C$_{8}$H$_{12}$O$_{2}$S (P2$_{1}$, monoclinic) by ML-r2SCAN+rVV10 -> predicted energy gap 4.37 eV
TaPd$_{2}$Cu (P4/mmm, tetragonal) by ML-r2SCAN meta-GGA -> predicted energy gap 0.00 eV